Learned estimates of DFT results for real and hypothetical materials (not simulated directly):

Q: What does ML-DFT (r2SCAN) give for melt-quenched amorphous HfO2–SnO2–In2O3–SrO (35.8 mol% HfO2, 34.6 mol% SnO2, 11.7 mol% In2O3, 17.9 mol% SrO) (remark: a learned potential made the glass)?
A: The static dielectric constant is 15.7.

Q: What does ML-DFT (r2SCAN) give for amorphous Zr18Te53Ag29 (remark: a learned potential made the glass)?
A: The static dielectric constant is 24.0.

Q: What does ML-DFT (r2SCAN) give for melt-quenched amorphous Ta16Ge32S52 (at.%) (remark: a learned potential made the glass)?
A: The static dielectric constant is 16.3.

Task: estimate the ML-DFT (r2SCAN) result for melt-quenched amorphous SiO2–K2O–Na2O (66.7 mol% SiO2, 24.7 mol% K2O, 8.7 mol% Na2O) (remark: a learned potential made the glass).
Answer: static dielectric constant 6.25

Q: What does ML-DFT (r2SCAN) give for amorphous Al40W37Ba19Nb4 oxide (remark: a learned potential made the glass)?
A: The static dielectric constant is 9.0.

Q: What does ML-DFT (r2SCAN) give for melt-quenched amorphous Si0.76Al0.17B0.07O0.94N0.63 (remark: a learned potential made the glass)?
A: The static dielectric constant is 6.14.

Task: estimate the ML-DFT (r2SCAN) result for melt-quenched amorphous Bi0.7Al0.3O1.02N0.32 (remark: a learned potential made the glass).
Answer: static dielectric constant 21.8

Task: estimate the ML-DFT (r2SCAN) result for melt-quenched amorphous Ga2O3–ZnO–Na2O–SnO2 (50 mol% Ga2O3, 30.6 mol% ZnO, 11.3 mol% Na2O, 8.1 mol% SnO2) (remark: a learned potential made the glass).
Answer: static dielectric constant 11.1

Q: What does ML-DFT (r2SCAN) give for amorphous Ti71Sb29 oxide (remark: a learned potential made the glass)?
A: The static dielectric constant is 23.6.

Q: What does ML-DFT (r2SCAN) give for melt-quenched amorphous SiO2–Y2O3–La2O3 (68.4 mol% SiO2, 24.3 mol% Y2O3, 7.2 mol% La2O3) (remark: a learned potential made the glass)?
A: The static dielectric constant is 11.2.

Task: estimate the ML-DFT (r2SCAN) result for melt-quenched amorphous Nb2O5-Ta2O5 (molar ratio 62:38) (remark: a learned potential made the glass).
Answer: static dielectric constant 22.1

Task: estimate the ML-DFT (r2SCAN) result for melt-quenched amorphous SiO2–B2O3–Y2O3–Al2O3 (88.9 mol% SiO2, 4.4 mol% B2O3, 3.3 mol% Y2O3, 3.3 mol% Al2O3) (remark: a learned potential made the glass).
Answer: static dielectric constant 4.47

Task: estimate the ML-DFT (r2SCAN) result for amorphous Ti52Te30Pb18 oxide (remark: a learned potential made the glass).
Answer: static dielectric constant 26.1

Q: What does ML-DFT (r2SCAN) give for melt-quenched amorphous Si0.59Sr0.33Ca0.08O1.26N0.22 (remark: a learned potential made the glass)?
A: The static dielectric constant is 9.0.

Q: What does ML-DFT (r2SCAN) give for melt-quenched amorphous Si4Se4S92 (at.%) (remark: a learned potential made the glass)?
A: The static dielectric constant is 4.61.

Q: What does ML-DFT (r2SCAN) give for melt-quenched amorphous Ge7Sb34Te28S31 (at.%) (remark: a learned potential made the glass)?
A: The static dielectric constant is 29.6.

Q: What does ML-DFT (r2SCAN) give for amorphous Sn68In22W10 oxide (remark: a learned potential made the glass)?
A: The static dielectric constant is 15.2.

Task: estimate the ML-DFT (r2SCAN) result for melt-quenched amorphous Al2O3–B2O3–P2O5 (65 mol% Al2O3, 31 mol% B2O3, 4 mol% P2O5) (remark: a learned potential made the glass).
Answer: static dielectric constant 6.60

Task: estimate the ML-DFT (r2SCAN) result for amorphous Hf59Sn29Si12 oxide (remark: a learned potential made the glass).
Answer: static dielectric constant 15.3

Q: What does ML-DFT (r2SCAN) give for melt-quenched amorphous Zr0.85Hf0.15O0.8N0.8 (remark: a learned potential made the glass)?
A: The static dielectric constant is 29.3.

Q: What does ML-DFT (r2SCAN) give for melt-quenched amorphous La2O3–GeO2–Ta2O5 (70.8 mol% La2O3, 23 mol% GeO2, 6.2 mol% Ta2O5) (remark: a learned potential made the glass)?
A: The static dielectric constant is 23.6.

Task: estimate the ML-DFT (r2SCAN) result for melt-quenched amorphous La2O3–Ga2O3–SnO2 (41.9 mol% La2O3, 29.1 mol% Ga2O3, 29.1 mol% SnO2) (remark: a learned potential made the glass).
Answer: static dielectric constant 18.6

Task: estimate the ML-DFT (r2SCAN) result for melt-quenched amorphous Hf0.61Zr0.32Ba0.07O0.41N1.01 (remark: a learned potential made the glass).
Answer: static dielectric constant 25.8

Task: estimate the ML-DFT (r2SCAN) result for amorphous Nb58Ti23Al19 oxide (remark: a learned potential made the glass).
Answer: static dielectric constant 20.9

Task: estimate the ML-DFT (r2SCAN) result for amorphous Ta51Sc34Si15 oxide (remark: a learned potential made the glass).
Answer: static dielectric constant 15.8

Task: estimate the ML-DFT (r2SCAN) result for melt-quenched amorphous Nb2O5–SiO2 (75.4 mol% Nb2O5, 24.6 mol% SiO2) (remark: a learned potential made the glass).
Answer: static dielectric constant 19.2

Task: estimate the ML-DFT (r2SCAN) result for melt-quenched amorphous Sn0.61Y0.32Al0.07O1.34N0.31 (remark: a learned potential made the glass).
Answer: static dielectric constant 18.0

Task: estimate the ML-DFT (r2SCAN) result for melt-quenched amorphous Nb2O5–HfO2–Al2O3 (33.8 mol% Nb2O5, 52.9 mol% HfO2, 13.2 mol% Al2O3) (remark: a learned potential made the glass).
Answer: static dielectric constant 18.0

Q: What does ML-DFT (r2SCAN) give for melt-quenched amorphous In10Ge53Se37 (at.%) (remark: a learned potential made the glass)?
A: The static dielectric constant is 24.2.

Task: estimate the ML-DFT (r2SCAN) result for melt-quenched amorphous Bi2O3-B2O3 (molar ratio 57:43) (remark: a learned potential made the glass).
Answer: static dielectric constant 18.6

Task: estimate the ML-DFT (r2SCAN) result for amorphous Y68Hf32 oxynitride with 63% N (remark: a learned potential made the glass).
Answer: static dielectric constant 22.1

Task: estimate the ML-DFT (r2SCAN) result for melt-quenched amorphous Al2O3-Lu2O3-B2O3 (molar ratio 86:8:6) (remark: a learned potential made the glass).
Answer: static dielectric constant 8.7